Approximate values from a learned model for possibly hypothetical materials:

Be5SeO4 (P3m1, trigonal)
functional: ML-DFT-r2SCAN
intensity of the strongest IR band: 3214 km/mol

CeTi9MoO16F4 (P1, triclinic)
functional: ML-DFT-r2SCAN
intensity of the strongest IR band: 4006 km/mol